Estimated by a model fitted to DFT

Within surrogate DFT-r2SCAN, vacancy-mediated Sc diffusion on the Si sublattice in 4H-carborundum (doubly negative) is found to have a migration barrier of 3.48 eV. Taᵢ diffusion in gallium(III) antimonide (net charge 0) was studied in surrogate DFT-HSE06, where its migration barrier equals 1.35 eV.